Estimated by a model fitted to DFT

Calculations on a Pm-3m ZrIr3(110)/P4/mbm Ta3B2(110) stack with estimated r2SCAN+rVV10 yield a work of separation W_sep of 5.8 J m-2.

Calculations on a Pnnm Pd2B(101)/Pm-3m ThRh3(110) stack with estimated r2SCAN+rVV10 yield a work of separation W_sep of 4.1 J m-2.